Machine-learning estimates, not calculations

Pm-3m MgPd(100) on P-62m Pd2Si(10-10) / ML-estimated r²SCAN+rVV10 / work of interfacial separation 3.2 J/m²
Fm-3m HfO2(110) on Pnma SrCaGe(100) / ML-estimated r²SCAN+rVV10 / work of interfacial separation 1.43 J/m²
P-3m1 Nd2O2Se(0001) on Fddd RuAl2(001) / ML-estimated r²SCAN+rVV10 / work of interfacial separation 1.27 J/m²
Pm-3n Nb3Ge (111)/Fm-3m Cu (110) junction / ML-estimated r²SCAN+rVV10 / work of interfacial separation 3.91 J/m²